Estimated by a model fitted to DFT

Within ML-predicted HSE06, the N-on-O substitution directly beside C occupying one La site in A-La2O3 (remark: shallow levels aren't counted) is found to have a transition level above valence band (+4/+3) of 2.07 eV.
N replacing an O atom beside Cl replacing an O atom in rutile GeO2 [P42/mnm] was studied in surrogate HSE06 (remark: shallow levels aren't counted), where its +6/+4 charge-state transition energy above the VBM equals 0.05 eV.
A complex of Cl occupying one O site and As on the Zr sublattice at nearest-neighbour separation in monoclinic ZrO2 was studied in surrogate HSE06 (remark: shallow levels aren't counted), where its +4/+2 charge-state transition energy above the VBM equals 0.3 eV.
Within estimated HSE06, a bismuth atom occupying a germanium site paired with a fluorine atom occupying a silicon site in SiGe, ordered as zinc blende (the real alloy is random) (remark: shallow levels aren't counted) is found to have a transition level for +1/0 relative to the VBM of 0.36 eV.
Within surrogate HSE06, a nearest-neighbor pair of a Sn_Al substitution and B substituting for Al in alpha-Al2O3 (remark: shallow levels aren't counted) is found to have a ε(+1/-1) above the valence band maximum of 5.53 eV.
Within surrogate HSE06, the Ga-on-Sn substitution paired with Ti occupying one Sn site at nearest-neighbour distance in rutile SnO2 (remark: shallow levels aren't counted) is found to have a (+1/0) level measured from the valence band maximum of 0.47 eV.
Substitutional O on the As site directly beside Ta at a site normally held by Ga in zinc-blende GaAs [F-43m] was studied in ML-predicted HSE06 (remark: shallow levels aren't counted), where its 0/-1 level, VBM-referenced equals 1.14 eV.
The first-neighbour pair formed by the O_i defect and Li at a site normally held by Si in beta-SiC was studied in ML-HSE06 (remark: shallow levels aren't counted), where its ε(0/-1) referenced to the valence band edge equals 0.76 eV.